These calculated values have been blurred a little, so none is exact.

For a Σ27(115) grain boundary in Co with H in hole 1 and H in hole 3 and Si for its tight atom, the approximate r2SCAN (VASP, mesh ang: 32) segregation energy per defect is about -0.27 eV.
According to approximate LDA (VASP, on a learned potential's structure, mesh ang: 32), the segregation energy per defect for a (10-14) grain boundary in Ru, second form, with its tight atom taken out equals -2.8 eV.
[approximate r2SCAN (Ansatz, on a learned potential's structure, mesh ang: 32)] The segregation energy per defect for a Σ5(210) grain boundary in Cu with C in hole 1, in a 2-fold cell is -0.75 eV.
For a Σ19(116) boundary in molybdenum with carbon occupying interstitial position 1, the segregation energy per defect at the approximate r²SCAN level of theory is about -2.28 eV.
Approximate r2SCAN (Ansatz, on a learned potential's structure, mesh ang: 24) segregation energy per defect for a Σ5(310) grain boundary in Ir with Cl for its roomy atom: about -2.7 eV.
Note on the Σ3 twist (110) copper grain boundary with O and S substituting for Cu at the expanded and compressed sites, respectively: segregation energy per defect with approximate r²SCAN is -0.95 eV.
If you need the segregation energy per defect for the N-doped Rh Σ13(320) GB (N_Rh at the tight site), approximate r²SCAN gives 0.3 eV.
If you need the segregation energy per defect for a Σ3(111) twin boundary in Mo with S occupying interstitial position 1, approximate r2SCAN (Ansatz, on a learned potential's structure, mesh ang: 32) gives -2.59 eV.
In this work, the segregation energy per defect for Ir Σ7(123) GB + P_i (site 2) + N_i (site 3) at the approximate r²SCAN level is -1.94 eV.
With exchange and correlation described by approximate r²SCAN, the segregation energy per defect for a Σ27(552) grain boundary in Mo with its roomy atom taken out and S for its tight atom is about -2.44 eV.
